compound & space group & case & functional & remark & formation energy with Fermi level at valence band top (charge 0) [eV] \\
\hline
Bi6ZnO7(PO4)2 & C2 & Al on Zn's site, in the growth that favours it most & ML-r²SCAN with HSE06 band edges & further charges may be stable & 1.15 \\
Mo2SeS3 & P3m1 & Nb on Mo's site, in the growth that favours it most & ML-r²SCAN+rVV10 with HSE06 band edges & further charges may be stable & 0.21 \\
Sr3ZrSe5 & Pnma & Sr on Zr's site, in the growth that favours it most & ML-r²SCAN+rVV10 with HSE06 band edges & further charges may be stable & 2.40 \\
ullmannite-type IrBiSe & - & Br(Se), in the growth that favours it most & ML-r²SCAN with HSE06 band edges & further charges may be stable & 1.81 \\
ZnSe & F-43m & Se(Zn), in the growth that favours it most & ML-r²SCAN+rVV10 with HSE06 band edges & further charges may be stable & 1.82 \\
Zr2SiO6 & C2/c & Zr on Si's site, in the growth that favours it most & ML-r²SCAN with HSE06 band edges & further charges may be stable & 1.59 \\
Fe4SrO7 & C2/c & H(i), in the growth that favours it most & ML-r²SCAN with HSE06 band edges & further charges may be stable & 1.69 \\
Zn7P10 & Fdd2 & Si(P), in the growth that favours it most & ML-r²SCAN with HSE06 band edges & further charges may be stable & 1.53 \\